Estimated by a model fitted to DFT

When Hf(0001) in contact with B-terminated aluminium diboride-type ScB2(11−21) is calculated with surrogate r²SCAN+rVV10 (remark: this method has passed no lab check, and failed one on pairs that react), the work of separation (WoS) is 4.99 J m⁻².
We ran surrogate r²SCAN+rVV10 on P4/nmm CuMnAs(001) on Cmcm Hf3AlN(001) and found that its work of interfacial separation is 3.39 J m⁻².
We ran surrogate r²SCAN+rVV10 on Ru(0001) in contact with lithium niobate-type LiTaO3(11−20) (remark: this method failed a lab check: a work of adhesion's change between two substrates) and found that its work of separation (WoS) is 1.6 J m⁻².
We ran surrogate r²SCAN+rVV10 on Fd-3m ZnRh2O4(110) on I-42m NiSi3P4(102) and found that its work of interfacial separation is 2.68 J m⁻².
When YPt3(100)/hexagonal Co(10-11) is calculated with surrogate r²SCAN+rVV10, the work of interfacial separation is 3.86 J m⁻².
We ran surrogate r²SCAN+rVV10 on Cu3Au(110)/AgInS2(101) (remark: this method failed a lab check: work of separation) and found that its work of interfacial separation is 1.55 J m⁻².
We ran surrogate r²SCAN+rVV10 on TiC(100)/TiSi(001) and found that its work of interfacial separation is 2.34 J m⁻².
When NiAl(110)/PtSn2(111) is calculated with surrogate r²SCAN+rVV10, the work of interfacial separation is 1.68 J m⁻².
When NbB2(0001)/Mo5Si3(101) is calculated with surrogate r²SCAN+rVV10, the work of interfacial separation is 4.88 J m⁻².
We ran surrogate r²SCAN+rVV10 on In(110)/ScRh3(111) and found that its work of interfacial separation is 2.87 J m⁻².
When Mo(100)/HgPo(100) is calculated with surrogate r²SCAN+rVV10, the work of interfacial separation is 3.12 J m⁻².
We ran surrogate r²SCAN+rVV10 on RhSi(100)/SrSi6N8(100) (remark: this method failed a lab check: work of separation) and found that its work of interfacial separation is 2.62 J m⁻².
When NiGe(101)/LaBr3(10-10) is calculated with surrogate r²SCAN+rVV10 (remark: this method failed a lab check: work of separation), the work of interfacial separation is 0.42 J m⁻².
When LaSF(001)/tetragonal GeO2(100) is calculated with surrogate r²SCAN+rVV10, the work of interfacial separation is 0.3 J m⁻².
When K2Se(111)/CaI2(0001) is calculated with surrogate r²SCAN+rVV10, the work of interfacial separation is 0.15 J m⁻².
We ran surrogate r²SCAN+rVV10 on Al(100)/CuRhO2(01-12) (remark: this method failed a lab check: work of separation) and found that its work of interfacial separation is 2.83 J m⁻².
We ran surrogate r²SCAN+rVV10 on P4/nmm SnO(001) on I-42m Cu2ZnGeSe4(001) and found that its work of interfacial separation is 0.62 J m⁻².
When Sr2Ru3O10(100)/α-W(100) is calculated with surrogate r²SCAN+rVV10, the work of interfacial separation is 3.89 J m⁻².
When AuSn(10-10)/Sr(10-11) is calculated with surrogate r²SCAN+rVV10, the work of interfacial separation is 2.22 J m⁻².
When Cs2HgO2(001)/BAs(100) is calculated with surrogate r²SCAN+rVV10, the work of interfacial separation is 0.41 J m⁻².
We ran surrogate r²SCAN+rVV10 on Nb2C(100)/BaGeO3(001) (remark: this method failed a lab check: work of separation) and found that its work of interfacial separation is 1.41 J m⁻².
We ran surrogate r²SCAN+rVV10 on I4/mcm Ir3Si(110) on Fm-3m Rb2S(110) (remark: this method failed a lab check: work of separation) and found that its work of interfacial separation is 1.64 J m⁻².
When Pm-3n Nb3Sn(111) on Pm-3m TiRu(111) is calculated with surrogate r²SCAN+rVV10, the work of interfacial separation is 5.36 J m⁻².
When NbTe2(10-1)/MgSc2S4(100) is calculated with surrogate r²SCAN+rVV10 (remark: this method failed a lab check: work of separation), the work of interfacial separation is 0.38 J m⁻².